Estimated by a model fitted to DFT

estimated DFT-HSE06 predicts that a complex of O-site F and an interstitial vanadium atom in monoclinic HfO2 (remark: shallow levels aren't counted) has a transition level above valence band (+4/+3) of 2.24 eV.